Formula, Space group, System, Method, Remark, Result
TiCu contact on 4H-SiC(000-1), -, -, ML-r2SCAN with HSE06 band edges, this method failed a lab check, electron barrier 1.04 eV
Bi4Au2O9, "P-42_1c, no. 114", "O vacancy migration, ion charge: 2, path: the easiest", ML-HSE06 on a learned potential's paths, -, migration barrier 0.74 eV
BeSe, "R3m, no. 160", -, ML-r2SCAN, -, predicted band gap 3.40 eV
Y2Rh2Sn, "Immm, no. 71", -, ML-r2SCAN, -, formation energy -0.90 eV per atom
Ga2O5, "P2_1, no. 4", "(102) surface plane, from the bulk band edges", ML-HSE06, -, ionization potential 8.25 eV
K2AgAlAs2, Ibam, -, ML-r2SCAN+rVV10, -, mean electron effective mass 0.165 electron masses
non-crystalline As14Al16Hf7Se63, -, -, ML-r2SCAN with HSE06's shift, a learned potential made the glass; this method failed a lab check, predicted Tauc gap 1.85 eV
LiMgGaF6, "P-31c, no. 163", -, ML-r2SCAN, without LO-TO splitting, highest zone-center phonon frequency 597 cm⁻¹
FrSiHF6, "P2_1/m, no. 11", -, ML-r2SCAN and HSE06, -, static dielectric constant 5.29
WN on Si(111), -, -, ML-r2SCAN, -, interface energy -1.69 J/m²
Sr2ZnAsP, P21/m, "(001) surface, from the bulk band edges", ML-HSE06, -, ionization potential 2.67 eV
BaCuAg, I-4m2, (001) surface, ML-r2SCAN, -, work function 2.31 eV